Surrogate-model predictions

## monoclinic ZrO2 [P21/c], B_Zr-Sr_Zr complex
ML-HSE06 results
defect-pair binding energy for B_Zr(-1) + Sr_Zr(-2) → B_Zr–Sr_Zr(-3): 0.55 eV

## InGaZnO4 [P2/m], W_In-F_i complex, an ordered alloy
ML-predicted HSE06 results
binding energy (positive if they attract) (between neutral defects): 2.68 eV